Calculated results with some random noise added

Q: What does approximate hybrid DFT (HSE06) give for the Sr_Hf-Y_Hf complex in monoclinic hafnium dioxide (P21/c) (remark: the host may rearrange around Sr_Hf–Y_Hf(0); the host may rearrange around Sr_Hf(+2); the host may rearrange around Y_Hf(+1))?
A: The Eb (positive means attraction) for Fermi level at the host's own trapped hole's level is -0.19 eV.